Estimates from a network trained on simulations (not calculations)

According to ML-DFT (r2SCAN), intermetallic Cr₉Co₇ (Pm-3m) has a B0 of 162 GPa.
At the ML-DFT (r2SCAN) level, amorphous 62.9ZrO₂–21.4Al₂O₃–11.3HfO₂–4.4Nb₂O₅ (mol%) (remark: a learned potential made the glass) shows a total dielectric constant (electronic + ionic) of 18.